ML-HSE06 gives NaHfMg4Sc2N2O7 [C2/c] a refractive index n of 2.02.

ML-r2SCAN gives InBrCl$_2$ [C2/m] (absolute temperature 300 K) a phonon frequency below which 50% of the heat is carried of 35.4 cm^-1.